ML-r2SCAN, from the Fermi surface gives La2CoCuGa (#11) a mean plasma frequency of 2.4 eV.